According to ML-r2SCAN, glassy magnesium aluminum silicon oxide (Mg0.36Al0.33Si0.31O1.475) (remark: a learned potential made the glass) has a formation energy per atom (ΔEf) of -3.0 eV atom⁻¹.
At the ML-r2SCAN level, cubic F6InTb (No. 225) shows a modulus of elasticity in shear of 35 GPa.
At the ML-r2SCAN level, a (111) slab of cubic Cr6Re8Ta2Tc (No. 225) shows an Ead of S using r²SCAN of -3.3 eV.
At the ML-r²SCAN with HSE06 band edges level, Zr at the La position (ZrLa) in triclinic La10O21Zn6 (No. 2) (remark: further charges may be stable) shows a (+1/0) defect level above the top of the valence band of 3.8 eV.